According to ML-r²SCAN, La$_{2}$Pd$_{6}$SbZn (space group R$\bar{3}$m) has a lowest plasma frequency of 2.08 eV.

At the ML-r²SCAN level, InSn$_{3}$ (space group P2$_{1}$/m) shows a lowest plasma frequency of 5.77 eV.

At the ML-r²SCAN level, MgPt2Cu (space group Cmmm) shows a lowest plasma frequency of 6.07 eV.

According to ML-r²SCAN, SbTa$_{2}$ (space group I4/mmm) has a lowest plasma frequency of 3.38 eV.

According to ML-r²SCAN, Al$_{4}$FeNi$_{5}$ (space group P4/mmm) has a lowest plasma frequency of 5.05 eV.

At the ML-r²SCAN level, LaPd8In4 (space group I4/mmm) shows a lowest plasma frequency of 3.79 eV.

According to ML-r²SCAN, As$_{3}$Rh$_{5}$SiSn$_{2}$Sr$_{3}$ (space group Pmmn) has a lowest plasma frequency of 1.81 eV.

According to ML-r²SCAN, Au$_{2}$Hf$_{2}$In (space group P4$_{2}$/mnm) has a lowest plasma frequency of 1.88 eV.